Surrogate-model predictions for real and hypothetical materials (not first-principles results).

Compound, Theory, Remark, n-SBH [eV]
hexagonal Pt₂B(0001)/monoclinic ZrS₃(001) Schottky contact, ML-r2SCAN+rVV10 with HSE06 band edges, this method failed a lab check, 0.3
hexagonal C(0001)/cubic GeTe(111) Schottky contact, ML-r2SCAN+rVV10 with HSE06 band edges, this method failed a lab check, 0.3
C2/m Pt3Si(10-1) on 6H SiC(0001)B, ML-r2SCAN+rVV10 with HSE06 band edges, this method failed a lab check, 1.3
Ccce AuSn4(010) on P42/nmc HgI2(001), ML-r2SCAN+rVV10 with HSE06 band edges, this method failed a lab check, 0.1
cubic YIr₂(110)/rhombohedral YOF(0001) Schottky contact, ML-r2SCAN+rVV10 with HSE06 band edges, this method failed a lab check, 2.3
"tetragonal TaO₂(100)/cubic Li₃Sb(110) Schottky contact, fit 2", ML-r2SCAN+rVV10 with HSE06 band edges, this method failed a lab check, 0.7
P63/mmc Ho(10-10) on Pnma Ba3GeO(010), ML-r2SCAN+rVV10 with HSE06 band edges, this method failed a lab check; 4f levels left out, 0.4
NaTl-type LiGa(111)/hexagonal BaAgP(11-20) Schottky contact, ML-r2SCAN+rVV10 with HSE06 band edges, this method failed a lab check, 0.3
Fm-3m Pt(111) on Pa-3 SrN2O6(110), ML-r2SCAN+rVV10 with HSE06 band edges, this method failed a lab check, 1.6
cubic Co₂MnSi(111)/tetragonal PbTiO₃(100) Schottky contact, ML-r2SCAN+rVV10 with HSE06 band edges, this method failed a lab check, 0.5
hexagonal Zn(0001)/zinc-blende AlSb(111)B Schottky contact, ML-r2SCAN+rVV10 with HSE06 band edges, this method failed a lab check, 1.2
cubic ZrN(100)/sodalite-type Ca₄Al₆O₁₃(100) Schottky contact, ML-r2SCAN+rVV10 with HSE06 band edges, this method failed a lab check, 0.5
Fm-3m YH2(110) on R-3m NaRhO2(10-14), ML-r2SCAN+rVV10 with HSE06 band edges, this method failed a lab check, 1.4
hcp Os(0001)/rhombohedral CuInO₂(01-12) Schottky contact, ML-r2SCAN+rVV10 with HSE06 band edges, this method failed a lab check, 0.4
hexagonal YGa₂(10-11)/trigonal CuScS₂(11-20) Schottky contact, ML-r2SCAN+rVV10 with HSE06 band edges, this method failed a lab check, 0.6
Fm-3m LaSe(100) on P63/mmc MoS2(0001), ML-r2SCAN+rVV10 with HSE06 band edges, this method failed a lab check, 0.4
hexagonal Ti(10-10)/trigonal BeF₂(10-11) Schottky contact, ML-r2SCAN+rVV10 with HSE06 band edges, this method failed a lab check, 3.0
Fm-3m Ag(100) on Fm-3m Ba2MgMoO6(100), ML-r2SCAN+rVV10 with HSE06 band edges, this method failed a lab check, 0.3
Pm-3m ScPt3(110) on Pm-3m ScF3(100), ML-r2SCAN+rVV10 with HSE06 band edges, this method failed a lab check, 2.1
hexagonal Ti(0001)/orthorhombic BaTiO₃(010) Schottky contact, ML-r2SCAN+rVV10 with HSE06 band edges, this method failed a lab check, 0.1
Fd-3m YIr2(100) on P63mc ZnO(11-20), ML-r2SCAN+rVV10 with HSE06 band edges, this method failed a lab check, 0.1
CsCl-type NdHg(100)/trigonal Ge₂Sb₂Te₅(0001) Schottky contact, ML-r2SCAN+rVV10 with HSE06 band edges, this method failed a lab check; 4f levels left out, 0.0
hexagonal Hf(10-10)/rhombohedral CsGeI₃(11-20) Schottky contact, ML-r2SCAN+rVV10 with HSE06 band edges, this method failed a lab check, 0.8
orthorhombic CoB(001)/rhombohedral BaSiF₆(10-10) Schottky contact, ML-r2SCAN+rVV10 with HSE06 band edges, this method failed a lab check, 4.1
Pm-3m ScPt3(100) on I-42d AgAlTe2(110), ML-r2SCAN+rVV10 with HSE06 band edges, this method failed a lab check, 1.1
bcc Ta(110)/tetragonal Na₂HgO₂(001) Schottky contact, ML-r2SCAN+rVV10 with HSE06 band edges, this method failed a lab check, 1.3
tetragonal V₃B₂(100)/tetragonal CuInS₂(110) Schottky contact, ML-r2SCAN+rVV10 with HSE06 band edges, this method failed a lab check, 0.2
AlB2-type YSi₂(11-20)/hexagonal AlN(10-10) Schottky contact, ML-r2SCAN+rVV10 with HSE06 band edges, this method failed a lab check, 2.4
Fd-3m LaMg2(100) on F-43m Li2AgSb(100), ML-r2SCAN+rVV10 with HSE06 band edges, this method failed a lab check, 0.8
"1T'-MoTe₂(001)/tetragonal ZnF₂(100) Schottky contact, fit 2", ML-r2SCAN+rVV10 with HSE06 band edges, this method failed a lab check, 0.9
cubic ZrRu(110)/tetragonal ZnP₂(001) Schottky contact, ML-r2SCAN+rVV10 with HSE06 band edges, this method failed a lab check, 0.8
fcc Co(100)/trigonal BaMg₂As₂(0001) Schottky contact, ML-r2SCAN+rVV10 with HSE06 band edges, this method failed a lab check, 0.3